trigonal Te(101̄0)/rhombohedral Al₂O₃(011̄2) heterojunction / ML-r2SCAN+rVV10 with HSE06 band edges / VBO (Te − Al₂O₃) 3.38 eV
P-3m1 MgCl2(0001) on F-43m BN(100) / ML-r2SCAN+rVV10 with HSE06 band edges / VBO (MgCl₂ − BN) -2.79 eV